Machine-learning estimates, not calculations

- MgO(100)/NaScO2(10-14) stack: estimated r2SCAN+rVV10 separation work 0.6 J/m^2
- Cu15Si4(110)/MnF2(100) stack: estimated r2SCAN+rVV10 (remark: this method failed a lab check: work of separation) separation work 0.7 J/m^2
- Ti2AlC(0001)/YH2(110) stack: estimated r2SCAN+rVV10 separation work 1.9 J/m^2
- P21/c MoO2(100) on Im-3m Mo(110): estimated r2SCAN+rVV10 separation work 2.6 J/m^2
- P63/mmc Ti2GaN(10-10) on Cmcm BaPd(010): estimated r2SCAN+rVV10 separation work 1.1 J/m^2
- P63/mcm Ti5Si3(10-10) on P63/mmc Re(0001): estimated r2SCAN+rVV10 separation work 5.2 J/m^2
- PdCu3(111)/BeF2(10-10) stack: estimated r2SCAN+rVV10 (remark: this method failed a lab check: work of separation) separation work 0.5 J/m^2
- AlP(110)/CsH(110) stack: estimated r2SCAN+rVV10 separation work 0.8 J/m^2
- Co2FeSi(100)/FePt(101) stack: estimated r2SCAN+rVV10 separation work 4.5 J/m^2
- Pd(100)/KPrS2(0001) stack: estimated r2SCAN+rVV10 (remark: this method failed a lab check: work of separation) separation work 0.6 J/m^2
- CoAl(110) deposited on corundum-type Ga2O3(0001): estimated r2SCAN+rVV10 (remark: this method failed a lab check: a work of adhesion's change between two substrates) ideal work of separation (W_sep) 1.3 J/m^2
- Cu2CdGeTe4(001)/CsAu(100) stack: estimated r2SCAN+rVV10 separation work 0.7 J/m^2
- TiC(100)/KLaS2(10-14) stack: estimated r2SCAN+rVV10 (remark: this method failed a lab check: work of separation) separation work 0.6 J/m^2
- PbS(100)/cubic SrZrO3(100) stack: estimated r2SCAN+rVV10 separation work 1.3 J/m^2
- TiTc(100)/BP(100) stack: estimated r2SCAN+rVV10 (remark: this method failed a lab check: work of separation) separation work 5.9 J/m^2
- TbHg(110)/AgInSe2(110) stack: estimated r2SCAN+rVV10 (remark: this method failed a lab check: work of separation) separation work 1.6 J/m^2